Approximate values from a learned model for materials that may not exist (not calculations)

[ML-r2SCAN+rVV10 with HSE06 band edges] SrMg2Bi2 (P-3m1), Li_Sr, in the growth that favours it most (remark: further charges may be stable): energy of defect formation with the Fermi level at the gap centre = 0.17 eV
[ML-r2SCAN with HSE06 band edges] CdZnO2 (Pna2_1), Cr_Zn, in the growth that favours it most (remark: further charges may be stable): energy of defect formation with the Fermi level at the gap centre = -0.97 eV